Wherever a method is named below, the value is a machine-learned estimate of what it would give, not a calculation or measurement. Some random noise has been added.

The pair binding energy (neutral defects, positive if bound) for Zn on Si's site next to interstitial Li in zinc-blende SiGe (F-43m, an ordered alloy), according to estimated HSE06, is 1.7 eV.
For silicon-site bromine neighboring silicon-site iron (BrSi–FeSi) in zinc blende SiGe (F-43m, atomically ordered alloy), the estimated HSE06 binding energy (positive if they attract) (between neutral defects) is 1.8 eV.
For the complex formed by a bromine dopant on an arsenic site and a silicon dopant on an arsenic site in CuAu-I ordered In$_{0.5}$Ga$_{0.5}$As (alloy in an ordered configuration), the binding energy (positive if they attract) (between neutral defects) expected from estimated HSE06 is 1.0 eV.
For Ta on Ge's site next to interstitial vanadium in diamond-cubic Ge (Fd-3m), we find the estimated HSE06 E<sub>bind</sub> (energy released on pairing) for neutral defects to be about 1.98 eV.
Density functional theory with estimated HSE06 puts the total vacancy-dopant binding energy for a monovacancy with two Si and two Sn substituted in its first shell in Ge (germanium) (remark: all defects neutral) at 1.3 eV.
As for F at an interstitial site held at a single N4V defect in diamond cubic Si (Fd-3m), the interstitial binding energy (relative to the existing neutral cluster and a distant neutral interstitial, positive if bound) with estimated HSE06 comes out at about 1.8 eV.
If you need the work of separation (relaxed separated slabs minus the joined interface, per unit area, with the impurity on its preferred side) for the W (110)/Ga2O3 (100) (β-gallia structure) interface with F at a coverage of 0.90 ML (remark: this method failed a lab check: a work of adhesion's change between two substrates), estimated r2SCAN+rVV10 gives 0.4 J m-2.
In the case of the H_i defect at an interface site in the alpha-FeSi2/Si (100) stack (remark: an idealized interface), the bulk-to-interface transfer energy (dopant energy at the best interface site minus that in the semiconductor) from estimated r2SCAN is about -2.1 eV.
The estimated HSE06 E_bind for neutral defects (positive means attraction) for the Mn–Pt complex (Mnᵢ–Ptᵢ) in InGaZnO₄ (IGZO) (P2/m, an ordered alloy) is 1.40 eV.
Applied to the lithium-vacancy pair (Li_Al–V_O) in θ-aluminum oxide, estimated HSE06 gives the E_bind (neutral pair from neutral constituents, positive if bound) as 6.53 eV.
In the estimated HSE06 description of a Mo-on-Sn substitution complexed with an interstitial Li atom (Mo_Sn–Li_i) in α-SnO (P4/nmm, No. 129), the E_bind (neutral pair from neutral constituents, > 0 is attractive) is about 0.77 eV.
For a system consisting of a Ni substitutional on Ge next to Cu in an interstitial position in zinc blende SiGe (long-range-ordered alloy), the estimated HSE06 complex binding energy (positive means attraction) for neutral defects is 1.5 eV.
With estimated r2SCAN, the work of separation for Cu (111) bonded to MoO3 (100) (molybdite type) with S impurities at 4.6e14 cm⁻² in between (remark: not checked against measurements) is 0.0 J m-2.
The short answer is that the estimated HSE06 stepwise interstitial binding energy for a vacancy with four Be on neighbouring lattice sites in diamond-cubic Ge after capturing one Au atom in an interstitial position (remark: all defects neutral) is 4.6 eV.
